Calculated results with some random noise added

According to approximate HSE06, gallium substituting for hafnium beside gallium in place of one hafnium atom in Hf0.5Zr0.5O2 in hafnia's polar orthorhombic form, with Hf and Zr in alternate (001) planes (remark: some electrons of Ga_Hf–Ga_Hf(-4) may be the host's own) has a -2/-4 charge-state transition energy above the VBM of 5.32 eV. At the approximate HSE06 level, a complex of Mg on the Al site and substitutional Zr on the Al sublattice in α-Al2O3 shows a reaction energy gain for Mg_Al(-1) + Zr_Al(-1) → Mg_Al–Zr_Al(-2) of -0.37 eV. At the approximate HSE06 level, a nearest-neighbor pair of substitutional P on the N sublattice and a Li atom occupying a Ga site in wurtzite GaN (remark: Li_Ga–P_N(+4) can rearrange into a lower defect; Li_Ga–P_N(+4) has rearranged away from the named sites; Li_Ga–P_N can rearrange into a lower defect) shows a binding energy for E_F pinned at the valence band's top of 4.18 eV. According to approximate HSE06, Mg at a site normally held by Si with F at an interstitial site as its nearest neighbour in 4H-SiC has a transition level below conduction band (-1/-3) of 0.89 eV.